Approximate values: calculated results with some random noise added.

Entry for diffusion of the S_O-Vac_O complex in garnet Y₃Al₅O₁₂ (q = +2): approximate r²SCAN energy of the highest-lying transition state in which the impurity atom moves = about 1.2 eV.
The predicted migration energy barrier Em parallel to the (1 1̄ 0) plane for diffusion of interstitial Ar in tetragonal SrTiO₃ (q = 0), using approximate r²SCAN, is 0.64 eV.
With exchange and correlation described by approximate r²SCAN, the (0/−) defect level above the top of the valence band for Ga on Si's site next to Sn on Si's site in diamond cubic Si (Fd-3m) is 0.5 eV.
[approximate r²SCAN] The (−/2−) defect level above the top of the valence band for Ca on Y's site next to N on O's site in cubic Y2O3 (Ia-3) is 2.23 eV.
The approximate HSE value of the (2+/+) defect level below the bottom of the conduction band for a N dopant on an O site next to a N dopant on an O site (N_O–N_O) in alpha-quartz GeO₂ (P3₁21) (remark: the host may rearrange around N_O–N_O(+2)) is 3.59 eV.
The approximate r2SCAN+rVV10 prediction for the separation work of a Ni(100)/PdGa(100) junction is 3.9 J/m2.
Approximate r²SCAN puts the solute energy relative to the main interface site (substituted for P, second atomic layer on the In₀.₅Ga₀.₅P side) for the S-on-As or S-on-P substitutional defect at the interface of In₀.₅Ga₀.₅P on (001) GaAs (sheet concentration of 1.56×10¹⁴ atoms/cm²) at about -0.04 eV.
Applied to the Ge-on-Al or Ge-on-Ga substitutional defect at the interface of AlAs on (001) GaAs (sheet concentration of 1.56×10¹⁴ atoms/cm²), approximate r²SCAN gives the ΔE_seg (GaAs bulk → interface) as -0.08 eV.
